Surrogate-model predictions

Crystal & System & Theory & Pair binding energy ((Lu_Hf–C_i)′′ formed from Lu_Hf′ + C_i′, positive means attraction) [eV] \\
\hline
baddeleyite-type HfO2 & carbon at an interstitial site adjacent to a lutetium atom occupying a hafnium lattice site & ML-predicted HSE06 & 0.02 \\